ML-r²SCAN predicts that Ba3Zn15Ni8Sn2Pt6 in R-3m has a ratio of absorption cross-section to particle volume for a small sphere suspended in water at wavelengths of 700 to 1350 nm of 4.9 μm²/μm³.
ML-r²SCAN gives AgZn$_{14}$Y in Amm2 an ε$_{2}$^inter(3 eV) of 13.
ML-r²SCAN+U gives Ag$_{2}$Fe$_{2}$ZrO$_{5}$ in P1 a min(E$_{non}$-FM) − E$_{FM}$ of -31 meV per magnetic atom.
ML-r²SCAN gives BaSrPdF$_{6}$ in Aea2 a largest longitudinal piezoelectric modulus d of 1 pC/N.
ML-r²SCAN+U predicts that Ti$_{4}$GeV$_{2}$O$_{15}$ in C2/c has a magnetic transition temperature from mean-field theory (MFT) of 18 K.
ML-r²SCAN predicts that Nb$_{4}$W$_{3}$ in Cm has a ratio of absorption cross-section to particle volume for a small sphere suspended in water at wavelengths of 700 to 1350 nm of 4.3 μm²/μm³.
ML-r²SCAN gives SrCeMgV3O7 in Pnma a ratio of bulk modulus to shear modulus of 1.8.
ML-r²SCAN+U predicts that CrSnPO$_{6}$ in P4$_{2}$nm has a vibrational free energy F$_{vib}$ at T = 50 K of 88 meV/atom.
ML-r²SCAN+rVV10 predicts that NiMn$_{2}$Se$_{3}$ in P2$_{1}$/m has a cohesive energy (E$_{coh}$) of 4.0 eV per atom.
ML-r²SCAN gives Sc$_{8}$RuV$_{7}$O$_{32}$ in C2 a max. phonon frequency of 941 cm⁻¹.
ML-r²SCAN shifted to the HSE06 gap gives Cs$_{3}$HgF$_{6}$ in P2$_{1}$/c an index of refraction n for 589 nm light of 1.7.
ML-r²SCAN gives W$_{2}$Al in I4/mmm an rms electron group velocity at E$_{F}$ of 6.0 ×10⁵ m/s.
ML-r²SCAN predicts that BaCa$_{2}$MgZn$_{2}$PbS$_{7}$ in Pmn2$_{1}$ has a cell volume per atom of 23 Å3/atom.
ML-r²SCAN+rVV10 gives (OH$_{4}$)$_{2}$PdF$_{6}$ in P2$_{1}$/c a cell volume per atom of 8.5 Å3/atom.
ML-r²SCAN gives Ba$_{6}$OP$_{2}$I$_{3}$ in C2/m a width of the hyperbolic frequency range of 0.00 eV.
ML-r²SCAN gives SrMg$_{3}$Y in P2$_{1}$/m an rms electron group velocity at E$_{F}$ of 3.4 ×10⁵ m/s.